These calculated values have been blurred a little, so none is exact

Task: estimate the approximate HSE06 result for the S vacancy beside substitutional Na on the Zn sublattice in zinc-blende ZnS.
Answer: energy released by the reaction Na_Zn(-1) + v_S(+2) → Na_Zn–v_S(+1) 1.34 eV

Q: What does approximate HSE06 give for Al on Hf's site next to Ca on Hf's site in monoclinic HfO2 [P21/c] (remark: the host may rearrange around Al_Hf–Ca_Hf(-1); the host may rearrange around Ca_Hf(0))?
A: The pair binding energy (Al_Hf(-1) + Ca_Hf(0) → Al_Hf–Ca_Hf(-1)) is 1.01 eV.